Surrogate-model predictions

ML-r2SCAN+rVV10 predicts that I41md TaAs(001) on I-42d ZnSnSb2(100) (remark: this method failed a lab check: work of separation) has a work of separation of 1.99 J/m².

ML-r2SCAN+rVV10 predicts that Ga2O3 (0001) [R-3c] covered by Ca2Si (100) [Pnma] has a work of separation of 2.51 J/m².

ML-r2SCAN+rVV10 predicts that SrS (100) [Fm-3m] covered by Pt2B (0001) [P63/mmc] (remark: this method failed a lab check: work of separation) has a work of separation of 1.35 J/m².

ML-r2SCAN+rVV10 gives GaAs (110) [F-43m] covered by Ti2Se (100) [Pnnm] (remark: this method failed a lab check: work of separation) a work of separation of 1.91 J/m².

ML-r2SCAN+rVV10 gives PbS (100) [Fm-3m] covered by CdSe (10-10) [P63mc] a work of separation of 0.41 J/m².

ML-r2SCAN+rVV10 gives WSe2 (0001) [P63/mmc] covered by CaZrO3 (100) [Pnma] a work of separation of 0.39 J/m².

ML-r2SCAN+rVV10 gives Sc2Te3 (001) [Fddd] covered by ZnGa2O4 (110) [Fd-3m] a work of separation of 1.19 J/m².

ML-r2SCAN+rVV10 predicts that I4/mcm CuAl2(110) on P63/mmc Ru(10-11) has a work of separation of 4.99 J/m².

ML-r2SCAN+rVV10 predicts that Mo (100) [Im-3m] covered by PtSb (10-10) [P63/mmc] has a work of separation of 3.13 J/m².

ML-r2SCAN+rVV10 gives Mg(0001) on Al-ended AlB2(0001) (aluminium diboride structure) (remark: this method has passed no lab check, and failed one on pairs that react) a work of separation of 1.45 J/m².

ML-r2SCAN+rVV10 predicts that Ba2Nb5O9 (001) [P4/mmm] covered by PtSn (10-11) [P63/mmc] has a work of separation of 1.52 J/m².

ML-r2SCAN+rVV10 predicts that BAs (111)B [F-43m] covered by RbErS2 (0001) [R-3m] has a work of separation of 0.4 J/m².

ML-r2SCAN+rVV10 gives Dy (10-10) [P63/mmc] covered by Mg (0001) [P63/mmc] a work of separation of 1.54 J/m².

ML-r2SCAN+rVV10 gives the interface between Zr (0001) and scheelite-structured BaWO4 (101) (remark: this method failed a lab check: a work of adhesion's change between two substrates) a work of separation of 1.01 J/m².

ML-r2SCAN+rVV10 gives CdCl2 (0001) [R-3m] covered by Ni3C (11-23) [R-3c] (remark: this method failed a lab check: work of separation) a work of separation of 0.42 J/m².

ML-r2SCAN+rVV10 predicts that YCrO3 (100) [Pnma] covered by CuCl (110) [F-43m] has a work of separation of 1.13 J/m².

ML-r2SCAN+rVV10 predicts that Sr(001) on TiB(101) (FeB structure) (remark: this method has passed no lab check, and failed one on pairs that react) has a work of separation of 1.87 J/m².

ML-r2SCAN+rVV10 predicts that CuInSe2 (101) [I-42d] covered by Sr3SnO (110) [Pm-3m] (remark: this method failed a lab check: work of separation) has a work of separation of 1.42 J/m².

ML-r2SCAN+rVV10 gives the interface between Co (0001) and rock salt-structured NbN (110) (remark: this method has passed no lab check, and failed one on pairs that react) a work of separation of 3.79 J/m².

ML-r2SCAN+rVV10 gives RbLuO2 (0001) [R-3m] covered by TiW (100) [Fd-3m] [bcc (100)] (remark: this method failed a lab check: work of separation) a work of separation of 0.37 J/m².

ML-r2SCAN+rVV10 predicts that Sc(0001) on Ca-ended CaTiO3(010) (orthorhombic perovskite structure) (remark: this method failed a lab check: a work of adhesion's change between two substrates) has a work of separation of 1.77 J/m².

ML-r2SCAN+rVV10 predicts that SrSb2O6 (10-11) [P-31m] covered by V2AlC (0001) [P63/mmc] (remark: this method failed a lab check: work of separation) has a work of separation of 3.39 J/m².

ML-r2SCAN+rVV10 gives SnO2 (100) [P42/mnm] covered by Ti2GaC (0001) [P63/mmc] (remark: this method failed a lab check: work of separation) a work of separation of 5.29 J/m².

ML-r2SCAN+rVV10 predicts that Cu (111) [Fm-3m] covered by PdCoO2 (01-12) [R-3m] has a work of separation of 2.17 J/m².

ML-r2SCAN+rVV10 gives Ni3C (01-12) [R-3c] covered by In (101) [I4/mmm] a work of separation of 3.06 J/m².

ML-r2SCAN+rVV10 predicts that Pa-3 PdSb2(110) on I4/mmm Ca4As2O(001) (remark: this method failed a lab check: work of separation) has a work of separation of 1.15 J/m².

ML-r2SCAN+rVV10 predicts that Ag2SiS3 (001) [P21/c] covered by LaS (100) [Fm-3m] (remark: this method failed a lab check: work of separation) has a work of separation of 0.82 J/m².

ML-r2SCAN+rVV10 gives Pm-3m CsHgF3(100) on Fm-3m MgO(100) a work of separation of 0.98 J/m².

ML-r2SCAN+rVV10 gives Gd3GaO6 (110) [Cmc21] covered by Ba3SnO (100) [Pm-3m] (remark: this method failed a lab check: work of separation) a work of separation of 1.28 J/m².

ML-r2SCAN+rVV10 gives Ta5Si3 (211) [I4/mcm] covered by MoO2 (001) [P42/mnm] a work of separation of 2.69 J/m².

ML-r2SCAN+rVV10 predicts that the interface between Sr (111) and Ta-ended TaN (0001) (tungsten carbide type) (remark: this method has passed no lab check, and failed one on pairs that react) has a work of separation of 2.3 J/m².

ML-r2SCAN+rVV10 gives PaAs2 (001) [P4/nmm] covered by LaZn5 (0001) [P6/mmm] a work of separation of 1.6 J/m².